Estimates, from a fitted model

# ML-estimated highest zone-centre phonon frequency [cm⁻¹]; ML-estimated Debye temperature θ_D [kelvins]; ML-estimated total thermal conductivity [W/(m K)]; ML-estimated heat of formation [eV/atom]
SmHfTeS | 289, 260, 4.96, -1.58
Sc0.5Ta0.5N | 674, 610, 34.7, -1.82
CaNaAs | 224, 330, 2.60, -1.02
NaCdCrF6 | 572, 340, 2.18, -2.83
Mn4SiTeI2O7 | 870, 290, 1.39, -1.82
Sr2NaClO6 | 904, 400, 1.58, -1.80
SrZnGe2 | 229, 290, 9.6, -0.43
Cu3OSe3Br | 561, 190, 0.82, -0.35
Rb3NbSe4 | 305, 140, 0.79, -1.26
Lu0.99Eu0.01VO4 | 901, 410, 7.6, -3.15
Cs2LiHg(CN)6 (space group Fm-3m) | 2099, 140, 1.27, -0.01
LiYGeO4 (space group P2_1/c) | 812, 500, 4.30, -2.86
lanthanum chromium borate (LaCr3(BO3)4) (space group R32) | 1303, 610, 5.6, -2.75
K2CdBr4 | 184, 140, 0.76, -1.66
YNbGe | 235, 310, 11.0, -0.72
Pt0.8Al0.2 | 257, 270, 20.6, -0.58